Learned estimates of DFT results for known or invented materials:

[ML-r2SCAN+rVV10 with HSE06 band edges] Be (0001)/zircon-structured HfSiO4 (100) interface: barrier height ΦBn = 2.62 eV
[an ML model of the study of a defect (r2SCAN+rVV10, against HSE06's band edges)] Sb3AsS6 in Pmc21, O_Sb (remark: further charges may be stable): mid-gap defect formation energy in the most favourable chemical-potential limit = 1.32 eV
[ML-r2SCAN] GdTaZn4Ni2W2 in Cmmm: K0 = 152 GPa
[ML-r2SCAN, quasi-harmonic to first order] Na7Sr8Sn9 in P-3m1: direction-averaged linear expansion coefficient αL(300 K) computed with the r2SCAN functional = 21.3 ppm/°C
[an ML model of a dielectric-dependent hybrid + SOC] KSb0.5Ta0.5O3/BiLuO3 heterojunction, pseudomorphic on CaTiO3(001) (remark: this method failed a lab check): conduction band discontinuity ΔEc (positive if higher in BiLuO3) = -0.23 eV
[ML-HSE06 + SOC] Al0.4375In0.5625As/Ga0.5In0.5As heterojunction, pseudomorphic on InP(001) (remark: this method failed a lab check): conduction band discontinuity ΔEc (positive if higher in In0.5Ga0.5As) = -0.42 eV
[ML-r2SCAN+rVV10] C12H12O6P2Pd in C2/c: predicted band gap = 2.60 eV
[ML-HSE06 + SOC] AlP/Al0.9375Ga0.0625As on Si0.03Ge0.97(001) (remark: this method failed a lab check): valence band discontinuity ΔEv (positive if higher in AlP) = -0.36 eV
[ML-r2SCAN] Sc2Al3Ge in R-3m: K0 = 95 GPa
[ML-r2SCAN] BaAu2Rh3 in P6/mmm, (10-10)-oriented surface: γ_surf = 1.25 J/m^2
[ML-TASK] Sr2MgWN4 in Pmmn: predicted band gap = 3.01 eV
[ML-HSE06] CuCdGaS3 in C2221: high-frequency relative permittivity = 5.94